# Learned estimates of DFT results for materials that may not exist (not simulated directly)

When CoAl4 (space group Cmmm) is calculated with ML-r2SCAN, the plasma energy ħω_p is 4.79 eV.
When hexagonal Ac4N3Br (space group P6_3/mmc, #194) is calculated with ML-r2SCAN, the ħω_p (r²SCAN) is 2.60 eV.
When tetragonal intermetallic Ti3Co2Ca (space group P4/mmm, #123) is calculated with ML-r2SCAN, the plasma energy ħω_p is 2.79 eV.
When trigonal CoRh2Sb6 (cobalt rhodium antimonide) (space group P-31m, #162) is calculated with ML-r2SCAN, the plasma energy ħω_p is 2.87 eV.
When CoPd5Ga (space group P4/mmm) is calculated with ML-r2SCAN, the plasma energy ħω_p is 4.83 eV.
When NbWRhIr (space group I-4m2) is calculated with ML-r2SCAN, the plasma energy ħω_p is 7.34 eV.
We ran ML-r2SCAN on SrTm2Au3 (space group Ima2) and found that its plasma energy ħω_p is 3.44 eV.
When cubic LuZr26O54 (lutetium zirconium oxide) (space group Fm-3m, #225) is calculated with ML-r2SCAN, the plasma energy ħω_p is 0.87 eV.